La<sub>2</sub>Ni<sub>4</sub>Si<sub>3</sub>P [P4mm] | ML-r2SCAN meta-GGA | shear modulus μ 68 GPa
Sr3Ca9Ga7N15 [P3m1], (01-11) surface | an ML model of the study of adsorption in HSE06+D4 (starting from r2SCAN's structures) | E<sub>ads</sub> of CO (HSE06+D4) -1.86 eV
Ga(010)–CeO<sub>2</sub>(111) interface | ML-r2SCAN+rVV10 with HSE06 band edges | φ<sub>Bn</sub> 0.76 eV
a-Nb<sub>0.7</sub>In<sub>0.3</sub>O<sub>2.2</sub>/GaN heterojunction | ML-r2SCAN with hybrid band edges (remark: a learned potential made the glass; this method failed a lab check) | conduction-edge offset (Nb<sub>0.7</sub>In<sub>0.3</sub>O<sub>2.2</sub> minus GaN) 0.62 eV
I4/mcm Fe<sub>2</sub>B(101)/F-43m AlAs(110) | ML-r2SCAN+rVV10 with HSE06 band edges (remark: this method failed a lab check) | φ<sub>Bn</sub> 0.84 eV
(100)-oriented BiNbO<sub>4</sub> surface [C2/c] | ML-r2SCAN meta-GGA | VBM depth below vacuum 5.82 eV
Al(110)–1L-MoSSe (Se side down) interface | ML-r2SCAN+rVV10 with HSE06 band edges (remark: this method failed a lab check) | φ<sub>Bn</sub> 0.59 eV
YSCl [R-3m], Cl-on-S antisite (Cl<sub>S</sub>), at the allowed chemical potentials that minimize its formation energy | ML-r2SCAN with HSE06 band edges (remark: further charges may be stable) | formation energy for E<sub>F</sub> in the middle of the band gap -0.59 eV